Within ML-r2SCAN, Ba2Mg3F10 [C2/m, #12] is found to have a static dielectric constant of 9.8.
CeY2UO8 [Pmmm, #47] was studied in ML-r2SCAN and PBEsol, where its static dielectric constant equals 26.4.